| Compound | Method | Remark | Result |
|---|---|---|---|
| In0.625Al0.125Ga0.25Sb–CdSe1−xTex (x = 0.5) heterointerface, coherently strained to (001)-oriented MgTe | ML-HSE06 + SOC | this method failed a lab check | valence band step from CdSe0.5Te0.5 to In0.625Al0.125Ga0.25Sb 0.9 eV |
| Zr-terminated 211 MAX-type Zr2SnC (0001)–Ta (110) interface | ML-r²SCAN+rVV10 | this method failed a lab check | work of separation 4.3 J m⁻² |